Rough figures, taken from calculations and perturbed at random

HfO2 [Pca21], Ti on Hf's site next to Zr on Hf's site
functional: approximate HSE06
E_bind (> 0 is attractive) for Ti_{Hf}′′ + Zr_{Hf}^{×} -> (Ti_{Hf}–Zr_{Hf})′′: 0.1 eV